Task: estimate the ML-r²SCAN+rVV10 result for Zn(0001) on NaTaO3(010) (orthorhombic perovskite structure) (remark: this method failed a lab check).
Answer: work of separation 0.52 J/m2

Q: What does ML-r²SCAN+rVV10 with HSE06 band edges give for a BaTi<sub>2</sub>O<sub>5</sub> (10-1)/AlAs (110) stack?
A: The VBO (BaTi<sub>2</sub>O<sub>5</sub> − AlAs) is -2.72 eV.

Q: What does ML-r²SCAN+rVV10 give for a-(TiO<sub>2</sub>)<sub>0.614</sub>(Al<sub>2</sub>O<sub>3</sub>)<sub>0.307</sub>(SiO<sub>2</sub>)<sub>0.078</sub> (remark: a learned potential made the glass)?
A: The Young's modulus of elasticity is 136 GPa.

Task: estimate the ML-r2SCAN meta-GGA result for the Ca<sub>3</sub>Mg<sub>4</sub>Si<sub>3</sub>Ni<sub>2</sub> (001) surface (I4cm).
Answer: surface energy γ 0.77 J/m2

Q: What does ML-r²SCAN0 give for Ca<sub>3</sub>V<sub>2</sub>O<sub>8</sub> (calcium orthovanadate) (Cmce)?
A: The electronic contribution to the dielectric constant is 3.18.

Q: What does ML-r²SCAN with HSE06 band edges give for a ScGa contact to diamond (111) (remark: this method failed a lab check)?
A: The n-type SBH is 4.00 eV.

Task: estimate the ML-r2SCAN meta-GGA result for RhPtAl (I4mm).
Answer: plasma energy 6.28 eV

Task: estimate the ML-r2SCAN meta-GGA result for Cu/Y site exchange in BaCuYF<sub>7</sub> (C2/c) (charge: 0).
Answer: swap energy ΔE<sub>swap</sub> for two nearby atoms 1.50 eV

Q: What does ML-r2SCAN meta-GGA give for SnSi8Sb7 (Pnna) (temperature: 300)?
A: The isotope-pure κ<sub>ph</sub> at T = 300 K, averaged over directions (BTE, r2SCAN) is 8.8 W/m·K.

Q: What does ML-r²SCAN with HSE06 band edges give for a Pd<sub>3</sub>B contact to AlGaSb<sub>2</sub> (110) (remark: this method failed a lab check)?
A: The n-type SBH is 0.49 eV.

Task: estimate the ML-r²SCAN+rVV10 with HSE06 band edges result for H at an interstitial site in ordered CuIn<sub>0.5</sub>Al<sub>0.5</sub>Te<sub>2</sub> (I-4) (at the defect's most favorable μ limit) (remark: further charges may be stable).
Answer: defect formation energy E^f for a mid-gap Fermi level 1.72 eV

Task: estimate the ML-r2SCAN meta-GGA result for Y4GaN5 (Pca21).
Answer: static k value 29.0

Q: What does ML-HSE06 + SOC give for the interface of Al<sub>0.625</sub>Ga<sub>0.375</sub>As with In<sub>0.4375</sub>Al<sub>0.0625</sub>Ga<sub>0.5</sub>P, strained to GaAs (110) (remark: this method failed a lab check)?
A: The VBO (Al<sub>0.625</sub>Ga<sub>0.375</sub>As − In<sub>0.4375</sub>Al<sub>0.0625</sub>Ga<sub>0.5</sub>P) is 0.17 eV.

Task: estimate the ML-r²SCAN+rVV10 result for a-Al<sub>7</sub>B<sub>53</sub>Se<sub>24</sub>S<sub>16</sub> (at.%) (remark: a learned potential made the glass).
Answer: formation energy relative to the pure elements -0.33 eV atom⁻¹

Task: estimate the ML-r²SCAN+rVV10 result for the interface between Pt (111) and Ti-ended Ti<sub>2</sub>SC (0001) (remark: this method failed a lab check).
Answer: work of separation 5.92 J/m2

Q: What does an ML model of a dielectric-dependent hybrid + SOC give for the interface of BaTiO<sub>3</sub> with LaYO<sub>3</sub>, strained to SrSnO<sub>3</sub> (001) (remark: this method failed a lab check)?
A: The CBO (LaYO<sub>3</sub> − BaTiO<sub>3</sub>) is 3.41 eV.

Q: What does ML-r2SCAN meta-GGA give for YHf<sub>4</sub>Zr<sub>4</sub>Nb<sub>2</sub>N<sub>5</sub> (C2/m)?
A: The modulus of rigidity (G) is 89 GPa.

Q: What does ML-r2SCAN meta-GGA give for Mn2Fe7Cu3AgSe3 (P1)?
A: The plasma energy is 2.40 eV.

Q: What does ML-r²SCAN+rVV10 give for BiGaO<sub>3</sub> (001)/cubic Ga (110) (remark: this method failed a lab check)?
A: The work of separation is 1.04 J/m2.

Task: estimate the ML-r2SCAN meta-GGA result for YCuNb<sub>2</sub>O<sub>8</sub> (P2/c) (remark: without LO-TO splitting).
Answer: highest-frequency Γ mode without LO–TO splitting 826 cm⁻¹

Q: What does ML-r2SCAN meta-GGA give for ordered HfMg<sub>2.5</sub>Cd<sub>1.5</sub>S<sub>6</sub> (I-42m)?
A: The high-frequency dielectric constant ε<sub>∞</sub> (r2SCAN) is 4.92.

Task: estimate the ML-r²SCAN with HSE06 band edges result for Hf5Si3 on Si(001), with segregated Hf (remark: this method failed a lab check).
Answer: n-type SBH 0.28 eV

Q: What does ML-r²SCAN with HSE06's shift give for a-Si<sub>0.73</sub>Al<sub>0.2</sub>Zr<sub>0.07</sub>O<sub>0.87</sub>N<sub>0.69</sub> (remark: a learned potential made the glass; this method failed a lab check)?
A: The estimated Tauc optical gap is 4.06 eV.

Q: What does ML-HSE06 hybrid DFT give for KNd<sub>2</sub>IrO<sub>6</sub> (P2<sub>1</sub>/c) (remark: 4f levels left out)?
A: The estimated bandgap energy is 1.61 eV.

Task: estimate the ML-r²SCAN+rVV10 with HSE06 band edges result for a CdAs<sub>2</sub> (100)/SiC<sub>2</sub>N<sub>4</sub> (111) stack.
Answer: VBO (CdAs<sub>2</sub> − SiC<sub>2</sub>N<sub>4</sub>) 2.09 eV

Q: What does ML-r2SCAN meta-GGA give for Y<sub>5</sub>Bi<sub>4</sub>S (Cccm)?
A: The bulk resistivity at room temperature is 50 μΩ-cm.

Q: What does ML-r2SCAN meta-GGA give for the neutral Ti vacancy in Ti<sub>5</sub>O<sub>8</sub> (C2/m) (Ti-rich)?
A: The formation energy is 2.41 eV.

Task: estimate the ML-r2SCAN meta-GGA result for LuGa<sub>3</sub>Nb<sub>12</sub>O<sub>36</sub> (Cm).
Answer: static k value 34.1

Task: estimate the ML-r2SCAN meta-GGA result for a-Ta<sub>0.61</sub>Si<sub>0.39</sub>O<sub>1.33</sub>N<sub>0.65</sub> (remark: a learned potential made the glass).
Answer: energy of formation (E<sub>form</sub>) -2.20 eV atom⁻¹

Q: What does ML-r2SCAN meta-GGA give for the Hf<sub>9</sub>ZrTl<sub>3</sub>BMo<sub>4</sub> (20-1) surface (Cm)?
A: The surface energy γ is 1.84 J/m2.

Q: What does ML-r²SCAN+rVV10 give for the (101) surface of BiOF (bismuth oxyfluoride) (Pnma) (from the bulk band edges)?
A: The valence band maximum below the vacuum level is 6.03 eV.

Task: estimate the ML-DFT (PBEsol) result for the Ta<sub>3</sub>AlN (150) surface (Cmcm).
Answer: surface energy γ 2.45 J/m2